ML-r²SCAN predicts that YPt2As2 (P4/nmm) has an unscreened Drude plasma energy of 3.95 eV.

ML-r²SCAN+U predicts that Rb2CsFeF6 (P1) has a Poisson ratio of 0.335.